Estimated by a model fitted to DFT

Q: What does ML-HSE06 give for interstitial Cu next to interstitial O in beta-Ga2O3 [C2/m]?
A: The binding energy (positive if they attract) (Cu_i(+2) + O_i(0) → Cu_i–O_i(+2)) is 0.26 eV.